Surrogate-model predictions for real and hypothetical materials (not first-principles results).

crystal, symmetry, case, functional, remark, result
RhBi2 on AlGaN2(10-10), -, -, ML-r2SCAN, -, interface energy 2.05 J/m2
zinc palladium fluoride (ZnPdF6), "R-3, #148", "substitutional O on the F site (OF), Δμ at the growth limit of lowest defect ΔHf", ML-r2SCAN with HSE06 band edges, further charges may be stable, defect formation energy with EF halfway between the VBM and CBM 2.36 eV
francium manganese vanadium fluoride (FrMnVF6), "Imma, #74", -, ML-HSE06, -, electronic dielectric constant 2.31
bilayer LuOI, -, -, ML-r2SCAN+rVV10, this method failed a lab check, work of adhesion 0.265 J/m2
MgCd3Te4, P-43m, interstitial Al, "an ML model of the study of a defect (r2SCAN+rVV10, against HSE06's band edges)", further charges may be stable, E_f(defect) at EF = (EV + EC)/2 for the most favorable chemical potentials 1.92 eV
AlInP2(001) (P-4m2) [zincblende (100)] grown on Ge(110) (Fd-3m), -, -, ML-r2SCAN+rVV10 with HSE06 band edges, -, hole barrier from AlInP2 into Ge -1.25 eV
Bi2In4S9(100) (P2_1/m) grown on Ba2TiO4(10-1) (P2_1/c), -, -, ML-r2SCAN+rVV10 with HSE06 band edges, -, hole barrier from Bi2In4S9 into Ba2TiO4 0.81 eV
Pd7Cu2, P-31m, "Pd and Cu on each other's sites, charge: 0", ML-r2SCAN, -, formation energy of a close antisite pair 0.12 eV
Ga4S5Se, "R3m, #160", -, ML-HSE06+D3, -, ΔHf -0.74 eV/atom
Hf3ZrNi12B4, Amm2, -, ML-r2SCAN+rVV10, -, elastic shear modulus 104 GPa
As7B4Cs6Rb3, "C2/m, #12", -, ML-r2SCAN+rVV10, -, conduction-band effective mass 1.04 m₀
intermetallic NbCuAg, "P-6m2, #187", -, ML-r2SCAN, -, ΔHf 0.13 eV/atom